Estimates, from a fitted model

Columns: ML-estimated elastic constant c11 [gigapascals]; ML-estimated volume per atom [Å³ per atom]; ML-estimated highest phonon frequency [cm-1]; ML-estimated bulk modulus B [GPa]
SrNaF3 is 106 14.97 380 55
CaKF3 is 111 16.75 380 50
Ga12Ru4La is 199 16.93 290 110
PbZrS4 is 78 23.3 410 43
RuSrF6 is 72 13.12 630 50
Au0.15In0.85 is 66 24.7 140 50
CuLa is 65 24.4 130 47
Ca(BrO3)2 is 61 15.42 840 30
Zr0.4In0.6 is 166 21.9 210 90
TlCr3H6W2O14 is 151 10.67 2200 75
Ar0.8Tl0.2 is 9.9 38.1 240 6.5
Y3Rb4Pd2H17 is 52 14.65 1700 27
BeCO3 is 213 8.94 1600 79
PdCsCl3 is 20.2 29.2 330 15
PbS2 is 79 23.6 470 56
Dy2Zr2O7 is 313 13.15 780 170
TiB1.9306O0.0394 is 651 8.53 890 250
Si0.91In0.09 is 149 20.0 500 90
Sn3Ir is 173 21.8 200 110
Nb0.8Mo0.2 is 274 17.41 230 190
Te1.24Ni0.76 is 128 21.4 230 58
B3.8842Ni0.3378C is 485 7.60 1300 210
Li0.97AgAu0.03 (Pm-3m) is 52 15.85 330 47
Ca2CsBr5 is 32.5 37.1 220 14
hexagonal Co4FeCe (P6/mmm, hexagonal) is 176 13.85 300 140
tetragonal VBO4 (I41/amd, tetragonal) is 258 9.97 1200 110
Mg(AlSe2)2 (Fd-3m) is 87 22.0 380 68
Si0.99Be2Ge0.01O4 is 338 8.80 1100 210
BiAgRb2Br6 is 40.1 35.2 180 23
Ca0.081Mg0.069Al1.748Ga0.152Fe2.925Si3O12 is 302 9.62 1000 180
GaScGe is 155 17.94 270 90
ZnCS3 is 61 19.49 1200 29